All results below come from a machine-learned surrogate that estimates what the named method would give; none is a calculation or measurement. Some random noise has been added.

System: the defect in Ge made by adding the Cu interstitial to a complex of one vacancy and three Sb on adjoining lattice sites; functional: ML-estimated HSE06; attachment energy (one extra neutral interstitial joining a neutral cluster, positive if bound): 3.0 eV.
The ML-estimated HSE06 prediction for the binding energy of a single Cl interstitial next to the Ru_Si substitutional defect in silicon (remark: all defects neutral) is 0.3 eV.
Here the defect-pair binding energy for the 1NN complex of a single Fe atom replacing Ge with Nb on the Ge sublattice in SiGe (F-43m) (remark: all defects neutral) is given by ML-estimated HSE06 as 1.49 eV.
For a system consisting of Sc occupying one Si site and a single H interstitial in adjacent positions in the SiGe, ordered as zinc blende (the real alloy is random) lattice, the ML-estimated HSE06 neutral-pair binding energy (positive when the pair is more stable than its separate neutral parts) is about 1.97 eV.
The predicted neutral complex binding energy for the 1NN complex of Nb substituting for Si with the Co_i defect in Si, using ML-estimated HSE06, is 1.5 eV.
For an interstitial F atom and S on a host lattice site side by side in germanium, we find the ML-estimated HSE06 binding energy (energy released when two neutral defects form a neutral pair) to be about 1.69 eV.
The ML-estimated HSE06 value of the pairing energy (isolated neutral defects minus neutral pair, positive if bound) for a single Fe atom replacing Ge in the first coordination shell of an interstitial Au atom in SiGe is 1.1 eV.
According to ML-estimated HSE06, the defect binding energy (pair and separate parts all uncharged, positive means bound) for the nearest-neighbour configuration of substitutional Zr and Hf on the Si sublattice in silicon equals 2.1 eV.
If you need the trapping energy (energy released when the neutral cluster binds one more neutral interstitial) for Hf at an interstitial site trapped by a monovacancy with four S substituted in its first shell in Ge (Fd-3m), ML-estimated HSE06 gives 3.01 eV.
The predicted neutral-pair binding energy (positive when the pair is more stable than its separate neutral parts) for a single Pt interstitial paired with Ag occupying one Ge site at nearest-neighbour distance in SiGe, ordered as zinc blende (the real alloy is random), using ML-estimated HSE06, is about 1.3 eV.
With ML-estimated HSE06, the interstitial trapping energy for the complex formed when one Zr atom in an interstitial position joins the vacancy-centred Sn4V cluster in Ge (remark: all defects neutral) is 2.36 eV.
As for the Sb2Ge2V cluster in silicon, the full dissociation energy (cost of separating the cluster into a vacancy and individual dopants, all neutral) with ML-estimated HSE06 comes out at 4.00 eV.
